1. AgGa5Te8 [P-42m]: ML-r2SCAN+rVV10 average volume per atom 30.8 Å³/atom
2. VB12 [Fm-3m, No. 225]: ML-DFT (PBEsol) average volume per atom 7.56 Å³/atom